Machine-learning estimates for real and hypothetical materials:

When the Ti3Au–aluminum arsenide (110) interface is calculated with ML-r2SCAN with HSE06 band edges (remark: this method failed a lab check), the n-type Schottky barrier is 0.67 eV.

We ran ML-r2SCAN on the (20-1) surface of Ca3Pd4Sn2 (space group C2/m) and found that its electron work function is 2.92 eV.

When the junction between GaAs0.0625P0.3125Sb0.625 and indium antimonide, coherently strained to (110)-oriented GaAs is calculated with ML-HSE06 + SOC (remark: this method failed a lab check), the barrier height for electrons going from GaAs0.0625P0.3125Sb0.625 to InSb is -0.52 eV.

We ran ML-r2SCAN on crystalline HfGaC2 on amorphous ZrO2 with 2 O/nm² between them (remark: a learned potential made the glass) and found that its unrelaxed work of adhesion is 3.89 J m⁻².

We ran ML-r2SCAN on orthorhombic YTi2Si (space group #62) and found that its ρ(300 K) is 143 uOhm cm.

When the (102) surface of MnFeAg14 (space group Amm2) is calculated with ML-r2SCAN, the r2SCAN-calculated adsorption energy E_ads for OH is -0.60 eV.

When RbAgPaTe3 (space group Cmcm) is calculated with ML-r2SCAN+rVV10, the enthalpy of formation is -0.99 eV atom⁻¹.

We ran ML-r2SCAN+rVV10 on monoclinic Cs2NpY2Se6 (space group #12) and found that its hole eff. mass is 5.1 m_e.

When Mg2PN3 (space group Cmc21) is calculated with ML-r2SCAN, the clamped-ion permittivity ε∞ computed with the r2SCAN functional is 4.07.

We ran ML-r2SCAN on a neutral nickel-site vacancy in cubic NiPd3Cu4 (space group #229) (in the nickel-rich limit) and found that its energy of formation is 0.79 eV.

We ran ML-r2SCAN+rVV10 on amorphous Al58Sr34P8 oxide (remark: a learned potential made the glass) and found that its density is 3.49 g/cm3.

We ran ML-HSE06 + SOC on the junction between ZnMgTe (Zn content 18.75%) and Hg0.625Cd0.375S0.125Te0.875, coherently strained to (110)-oriented ZnTe (remark: this method failed a lab check) and found that its barrier height for electrons going from Zn0.1875Mg0.8125Te to Hg0.625Cd0.375S0.125Te0.875 is -1.52 eV.

We ran ML-HSE06 on orthorhombic CaFeOP (space group #62) and found that its optical permittivity ε_opt is 8.7.

We ran ML-r2SCAN on Y2Zr2SiPt3 (space group Cm) and found that its ρ(300 K) is 68 uOhm cm.

We ran ML-r2SCAN on MnZr on amorphous Al2O3 (remark: a learned potential made the glass; this method failed a lab check) and found that its effective work function of the metal on the dielectric is 3.60 eV.

When the 1L gallium telluride/cadmium(10-10) interface is calculated with ML-r2SCAN+rVV10 with HSE06 band edges (remark: this method failed a lab check), the n-type Schottky barrier is 0.53 eV.